Estimates, from a fitted model

For each compound: ML-estimated bulk modulus B [gigapascals]; ML-estimated melting point [kelvin]; ML-estimated average atomic volume [Å³]; ML-estimated formation enthalpy per atom [eV/atom]; ML-estimated thermal conductivity [W/(m K)]
BaFe$_{2}$As$_{1.975}$P$_{0.025}$ [I4/mmm] = 68 1571 20 -0.63 2.40
Ba$_{0.9}$Rb$_{0.1}$Co$_{2}$As$_{2}$ (barium rubidium cobalt arsenide) = 65 1457 20 -0.62 12.2
Mg2CoO4 [I41/amd] = 148 1676 10.1 -2.22 6.8
Ti$_{3}$Si$_{0.59}$Ge$_{0.41}$C$_{2}$ = 173 2455 12.1 -0.90 32.3
Mg$_{0.99}$Mn$_{0.01}$O$_{2}$H$_{2}$ = 40.8 1013 8.2 -1.92 15.7
Yb2Pt = 62 1479 26 -0.89 9.2
intermetallic CeV$_{6}$ [Pm-3m] = 106 1463 16.5 0.03 11.2
Ba$_{2}$MnBiO$_{6}$ (barium manganese bismuth oxide) = 118 1714 14.4 -2.28 1.66
AuBr$_{4}$Na [P2$_{1}$2$_{1}$2$_{1}$] = 12.7 467 30 -0.74 0.52
CeAu2Sn2 = 82 1294 23 -0.59 15.7
intermetallic NbGaPd = 181 1539 15.8 -0.47 11.9
VZnCo2 = 194 1568 11.9 -0.19 29.2
Ba12EuOs4 = 17.3 976 43 0.00 0.69
Ta1.02Nb0.98N0.86 = 277 2557 13.5 -0.91 32.2
IOTb = 40.7 1738 24 -3.00 2.86
Cd$_{2}$O (cadmium oxide) = 71 1030 17.2 -0.73 13.5
intermetallic Dy$_{4}$Ga$_{6}$Ru$_{7}$ = 137 1644 17.2 -0.56 11.5
CP = 109 1366 11.5 0.12 96
Pt$_{23}$B$_{50}$ (platinum boride) = 271 1629 9.4 -0.08 38.1
Cs$_{3}$FeO$_{2}$ (cesium iron oxide) = 25.6 964 28 -1.30 0.88
intermetallic Sc$_{57}$Fe$_{13}$ = 69 1396 21 -0.13 6.8
CCl$_{2}$Eu$_{2}$ = 30.7 1202 25 -1.67 2.00
AsB$_{2}$W$_{2}$ = 269 2242 11.6 -0.28 23.2
Na2W3SeO11 = 63 1048 13.2 -2.02 1.60
Er$_{6}$MnTe$_{2}$ (erbium manganese telluride) = 61 1671 26 -0.73 1.33
intermetallic AgGa$_{3}$Mg$_{2}$ = 63 762 18.4 -0.19 40.6
CoSc$_{3}$O (cobalt scandium oxide) [Pm-3m] = 118 1618 15.7 -1.48 3.92
Mg$_{2}$N (magnesium nitride) = 84 1530 14.3 -0.71 60
CaCu$_{3}$Al$_{4}$O$_{12}$ (calcium copper aluminum oxide) = 221 1656 8.9 -2.37 5.8
NiSnO3 = 185 2065 10.9 -1.67 10.3
InKO$_{8}$Te$_{3}$ = 33.3 1087 16.8 -1.43 1.34
BCrLi$_{2}$O$_{7}$Pr = 75 1259 11.7 -2.60 2.50